formula & symmetry & functional & interband imaginary permittivity ε″ at 0.5 eV \\
\hline
monoclinic SnMn$_{4}$YSrGe & C2/m, No. 12 & ML-DFT (r2SCAN) & 36.3 \\
Pd2O(SO4) & C2/m & ML-r2SCAN+rVV10 & 3.69 \\
cubic InCoLi$_{2}$ & Im-3m, No. 229 & ML-DFT (r2SCAN) & 49 \\
Sn2BiB12Se9 & P63/mmc & ML-r2SCAN+rVV10 & 2.46 \\